Formula & Space group & Case & Method & Remark & Defect formation energy at the valence band maximum (q = +2) [eV] \\
\hline
BaZrO₃ & #221 & barium self-interstitial, in the growth that favours it most & ML-r²SCAN with HSE06 band edges & further charges may be stable & 0.51 \\
Cs₂NaErCl₆ & #225 & sodium-site holmium, in the growth that favours it most & ML-r²SCAN+rVV10 with HSE06 band edges & further charges may be stable & -8.22 \\
Ag₂Al₂SeO₃ & #5 & selenium antisite on the aluminum site, in the growth that favours it most & ML-r²SCAN with HSE06 band edges & further charges may be stable & 2.83 \\
Al(N3)3 & I-4 & interstitial N, in the growth that favours it most & ML-r²SCAN with HSE06 band edges & further charges may be stable & 0.64 \\
Na₁₄Cd₂O₉ & #147 & cadmium-site lead, in the growth that favours it most & ML-r²SCAN with HSE06 band edges & further charges may be stable & -2.85 \\
AgZn₃InS₅ & #1 & silver-site rhenium, in the growth that favours it most & ML-r²SCAN with HSE06 band edges & further charges may be stable & 0.52 \\
GeS2 & P21/c & N on S's site, in the growth that favours it most & ML-r²SCAN+rVV10 with HSE06 band edges & further charges may be stable & 2.15 \\
InSbTe₃ & #62 & indium self-interstitial, in the growth that favours it most & ML-r²SCAN+rVV10 with HSE06 band edges & further charges may be stable & 0.41 \\
HgZn₃Be₈Se₁₂ & #8 & mercury antisite on the beryllium site, in the growth that favours it most & ML-r²SCAN+rVV10 with HSE06 band edges & further charges may be stable & 0.95 \\
Ca₂LaNbO₆ & #146 & calcium-site molybdenum, in the growth that favours it most & ML-r²SCAN with HSE06 band edges & further charges may be stable & -5.76 \\
K₃Al₂Sb₃ & #63 & vacant antimony site, in the growth that favours it most & ML-r²SCAN with HSE06 band edges & further charges may be stable & 1.05 \\
HgZnTe₂ & #115 & mercury antisite on the zinc site, in the growth that favours it most & ML-r²SCAN+rVV10 with HSE06 band edges & further charges may be stable & 0.88 \\
huntite-type LuAl₃(BO₃)₄ & - & vacant lutetium site, in the growth that favours it most & ML-r²SCAN with HSE06 band edges & further charges may be stable & 4.92 \\
C6H2ClLi2N9 & P1 & N vacancy, in the growth that favours it most & ML-r²SCAN+rVV10 with HSE06 band edges & further charges may be stable & 0.23 \\
Ga₂AsP & #115 & arsenic self-interstitial, in the growth that favours it most & ML-r²SCAN with HSE06 band edges & further charges may be stable & 3.24 \\
CdMg₇Se₈ & #216 & selenium self-interstitial, in the growth that favours it most & ML-r²SCAN with HSE06 band edges & further charges may be stable & 0.70 \\
CaTh₂O₅ & #14 & oxygen self-interstitial, in the growth that favours it most & ML-r²SCAN with HSE06 band edges & further charges may be stable & 0.96 \\
BGa₃Sb₄ & #215 & boron-site cerium, in the growth that favours it most & ML-r²SCAN+rVV10 with HSE06 band edges & further charges may be stable & 3.44 \\
PtSe & #84 & selenium self-interstitial, in the growth that favours it most & ML-r²SCAN with HSE06 band edges & further charges may be stable & 2.38 \\
MgHgSe₂ & #156 & magnesium antisite on the mercury site, in the growth that favours it most & ML-r²SCAN+rVV10 with HSE06 band edges & further charges may be stable & 0.74 \\
Zn₂SeS & #115 & zinc-site copper, in the growth that favours it most & ML-r²SCAN with HSE06 band edges & further charges may be stable & 1.11 \\
ZnLa2O4 & Fd-3m & interstitial O, in the growth that favours it most & ML-r²SCAN with HSE06 band edges & further charges may be stable & 0.44 \\
InBi₂O₄Cl & #123 & vacant oxygen site, in the growth that favours it most & ML-r²SCAN with HSE06 band edges & further charges may be stable & -3.14 \\
HgIn₄P₄Se & #160 & vacant selenium site, in the growth that favours it most & ML-r²SCAN+rVV10 with HSE06 band edges & further charges may be stable & 0.48 \\
CdGeSe₃ & #21 & selenium-site nitrogen, in the growth that favours it most & ML-r²SCAN+rVV10 with HSE06 band edges & further charges may be stable & 3.29 \\
C₁₁H₁₀N₂O & #9 & vacant oxygen site, in the growth that favours it most & ML-r²SCAN with HSE06 band edges & further charges may be stable & 0.67 \\
LuLa₃O₆ & #2 & vacant lanthanum site, in the growth that favours it most & ML-r²SCAN with HSE06 band edges & further charges may be stable & 3.49 \\
SrZnAsF & #129 & vacant arsenic site, in the growth that favours it most & ML-r²SCAN with HSE06 band edges & further charges may be stable & 1.00 \\
Ag2CdGeTe2S2 & C2 & Ge vacancy, in the growth that favours it most & ML-r²SCAN+rVV10 with HSE06 band edges & further charges may be stable & 1.24 \\
Sr₂ZnMoO₆ & #87 & zinc-site thallium, in the growth that favours it most & ML-r²SCAN with HSE06 band edges & further charges may be stable & -3.24 \\
SrGaF₅ & #20 & vacant strontium site, in the growth that favours it most & ML-r²SCAN with HSE06 band edges & further charges may be stable & 3.11 \\
CaCd₃Se₄ & #215 & selenium antisite on the cadmium site, in the growth that favours it most & ML-r²SCAN+rVV10 with HSE06 band edges & further charges may be stable & 0.59 \\